A fitted model's guesses for real and hypothetical materials (not simulated directly).

compound, symmetry, method, mean atomic volume [Å^3/atom]
CaCo2F6, P-3m1, ML-r²SCAN+U, 12.7
La3NdO6, P21/c, ML-r2SCAN, 17.0
Co10Ni2Pd4N3, I4/mmm, ML-r2SCAN, 11.0
HfZrTaNi, P4/mmm, ML-r2SCAN, 18.2